Estimates for ideal, clean interfaces

Al(111) on top of CsAu(110)
functional: ML-predicted r²SCAN+rVV10
remark: this method failed a lab check: work of separation
work of separation W_sep: 0.99 J/m²

TiAl3(001) on top of Y4C5(010)
functional: ML-predicted r²SCAN+rVV10
work of separation W_sep: 3.43 J/m²

MoP(10-10) on top of Mo5Si3(100)
functional: ML-predicted r²SCAN+rVV10
work of separation W_sep: 3.53 J/m²

NbTe2(20-1) on top of Ta(110)
functional: ML-predicted r²SCAN+rVV10
work of separation W_sep: 2.06 J/m²